Output of a DFT surrogate for possibly hypothetical materials.

SnPoO$_{4}$ (C2/m, No. 12), temp. 300 K | ML-DFT-r2SCAN | heat-capacity-weighted relative anharmonic linewidth (% of phonon frequency): 2.67
CuTaB$_{4}$ (Pbam, No. 55) | ML-DFT-r2SCAN | elastic stiffness C66: 200.8 GPa
ZnHf$_{4}$AsN$_{2}$ (P-6m2, No. 187) | ML-DFT-r2SCAN | largest intraband plasma frequency: 3.65 eV
YAgBaSe$_{2}$S (Pm, No. 6) | ML-DFT-r2SCAN | frequency of the strongest IR mode: 161 cm⁻¹
Rb$_{3}$Al$_{3}$O$_{7}$H$_{2}$ (Pnma, No. 62) | ML-DFT-r2SCAN | Poisson coefficient: 0.283
Y4ZnGa2Pt3Rh2 (R3m) | ML-DFT-r2SCAN | elastic stiffness C12: 107 GPa
Pb$_{3}$Ba$_{2}$S$_{8}$ (C2/m, No. 12) | ML-DFT-r2SCAN | estimated smallest same-k valence-to-conduction gap with SOC: 1.14 eV
Ca5Ag (Cmmm) | ML-DFT-r2SCAN | worst-axis resistivity scaling figure of merit ρ$_{0}$ × λ: 19.2 ×10⁻¹⁶ Ω m²
Mo$_{2}$Cs$_{2}$P$_{2}$Br$_{2}$N$_{5}$O$_{5}$ (P4/nmm, No. 129) | ML-r2SCAN+U | bandwidth of spin-wave excitations: 34 meV
Bi$_{3}$LuY$_{3}$SbBr$_{12}$ (Aea2, No. 41) | ML-DFT-HSE06 | estimated SOC-corrected band gap: 1.08 eV
Ag$_{2}$Sr$_{3}$Te$_{4}$ (C2/m, No. 12) | ML-r2SCAN+rVV10 and r2SCAN | binding energy E$_{pol}$ of a hole polaron: 26.5 meV
ScPbSbO$_{6}$ (P312, No. 149), temp. 300 K | ML-DFT-r2SCAN | heat-capacity-weighted relative anharmonic linewidth (% of phonon frequency): 1.16